# Output of a DFT surrogate for materials that may not exist (not calculations)

ML-r²SCAN predicts that BaAlB4O8(OH)·H2O (C2/c) has a hole effective mass mp* of 10.5 m0.
ML-r²SCAN+rVV10 predicts that Cs2N2Te (R-3m) has a hole effective mass mp* of 1.93 m0.
ML-r²SCAN+rVV10 gives Fr3Sb2Br9 (P63/mmc) a hole effective mass mp* of 1.28 m0.
ML-r²SCAN predicts that K2Sr3Br8 (C2/m) has a hole effective mass mp* of 7.5 m0.
ML-r²SCAN+rVV10 predicts that GeHg2O2I2 (P4/mbm) has a hole effective mass mp* of 0.77 m0.
ML-r²SCAN gives Tl2ZnTeO5 (Cmc21) a hole effective mass mp* of 1.55 m0.
ML-r²SCAN+rVV10 predicts that NaMgH2Br8 (P-1) has a hole effective mass mp* of 3.7 m0.
ML-r²SCAN+U gives Sr9Co2Mn5O21 (C2/c) a hole effective mass mp* of 20.6 m0.
ML-r²SCAN+rVV10 predicts that ScGeIF5 (Cm) has a hole effective mass mp* of 1.59 m0.
ML-r²SCAN+rVV10 gives AcI2F (R3m) a hole effective mass mp* of 1.50 m0.
ML-r²SCAN+rVV10 gives Cs2Rb2H2S (P-1) a hole effective mass mp* of 4.1 m0.
ML-r²SCAN+rVV10 gives Na2CaU2Ge2Cl14 (P1) a hole effective mass mp* of 32.1 m0.
ML-r²SCAN predicts that BaSnF6 (P-1) has a hole effective mass mp* of 8.4 m0.
ML-r²SCAN+rVV10 gives C3H9AlCl3P (P21/m) a hole effective mass mp* of 5.7 m0.
ML-r²SCAN+rVV10 gives RbYSe2 (R-3m) a hole effective mass mp* of 0.72 m0.
ML-r²SCAN gives LiSc6Al7Si3C13 (P-1) a hole effective mass mp* of 0.65 m0.
ML-r²SCAN+U gives Al3Ti8O16 (P-4m2) a hole effective mass mp* of 9.2 m0.
ML-r²SCAN+rVV10 gives LiAg3HfSe4 (P-43m) a hole effective mass mp* of 0.86 m0.
ML-r²SCAN+U predicts that Ba3MgCu7F22 (Pnc2) has a hole effective mass mp* of 17.0 m0.
ML-r²SCAN+U gives Sr2Mg(InO3)2 (C2/m) a hole effective mass mp* of 2.37 m0.
ML-r²SCAN gives YAcNpO6 (P-31c) a hole effective mass mp* of 17.0 m0.
ML-r²SCAN gives NaSrAlH6 (F-43m) a hole effective mass mp* of 0.88 m0.
ML-r²SCAN+rVV10 gives AgPBr4 (C2/c) a hole effective mass mp* of 2.02 m0.
ML-r²SCAN+U gives CsPbF4 (Cmcm) a hole effective mass mp* of 1.86 m0.